Approximate values from a learned model for known or invented materials (not first-principles results)

compound; symmetry; system; functional; remark; ionization potential [eV]
(010)-oriented SO2 surface; P212121; from the bulk band edges; ML-r2SCAN+rVV10; -; 8.35
(110)-oriented cubic double perovskite Sr2MgMoO6 surface; -; from the bulk band edges; ML-DFT (r2SCAN); -; 6.36
Tl2MnTeO6; P-31c; (11-23) surface, from the bulk band edges; ML-DFT (r2SCAN); -; 5.73
(-221)-oriented Cs2Gd2VMo4O18 surface; P-1; from the bulk band edges; ML-DFT (r2SCAN); -; 5.53
(10-1)-oriented SrZnMo2O8 surface; P21; from the bulk band edges; ML-r2SCAN+U; -; 8.21
In2SiO5; Pnnm; (011) surface, from the bulk band edges; ML-hybrid DFT (HSE06); -; 8.19
Sr3Co2Tc2P2O14; C2221; (010) surface, from the bulk band edges; ML-r2SCAN+U; -; 4.69
(111)-oriented NiMo2O4 surface; Fd-3m; from the bulk band edges; ML-r2SCAN+U; -; 3.97
(001)-oriented RbCdBr3 surface; Pnma; from the bulk band edges; ML-hybrid DFT (HSE06); -; 7.36
(110)-oriented ScAsS4 surface; I41/amd; from the bulk band edges; ML-hybrid DFT (HSE06); -; 7.16
(011)-oriented CaAg2F6 surface; P-1; from the bulk band edges; ML-hybrid DFT (HSE06); -; 9.23
(100)-oriented BaSnO3 surface; Pm-3m; from the bulk band edges; ML-DFT (r2SCAN); -; 5.07
(110)-oriented Na3TaO4 surface; C2/c; from the bulk band edges; ML-hybrid DFT (HSE06); -; 5.64
(101)-oriented LiZn2AlTe4 surface; I-42m; from the bulk band edges; ML-DFT (r2SCAN); -; 5.56
Mg3SiO5; P4/ncc; (102) surface, from the bulk band edges; ML-hybrid DFT (HSE06); -; 6.96
(120)-oriented C16H15NO3S2 surface; P-1; from the bulk band edges; ML-hybrid DFT (HSE06); -; 5.78
K3DyV2O8; P-3m1; (0001) surface, from the bulk band edges; ML-DFT (r2SCAN); 4f levels left out; 6.48
Pr2O2(CO3); Fmm2; (111) face, from the bulk band edges; ML-DFT (r2SCAN); 4f levels left out; 5.93
stephanite (Ag5SbS4); -; (010) face, from the bulk band edges; ML-r2SCAN+rVV10; -; 5.82
Ca2V2O7; C2/m; (110) surface, from the bulk band edges; ML-hybrid DFT (HSE06); -; 7.99
(130)-oriented SnVO3F surface; C2/c; from the bulk band edges; ML-r2SCAN+rVV10; -; 5.87
(130)-oriented BaNiS2 surface; Cmcm; from the bulk band edges; ML-hybrid DFT (HSE06); -; 4.75
(001)-oriented SiO2 surface; Pbcn; from the bulk band edges; ML-hybrid DFT (HSE06); -; 10.00
(10-2)-oriented AcAlN2 surface; P21/c; from the bulk band edges; ML-DFT (r2SCAN); -; 3.07